F-43m BAs(110) on F-43m SiGe(110) by ML-r2SCAN+rVV10 with HSE06 band edges => valence offset (film less substrate) -0.1 eV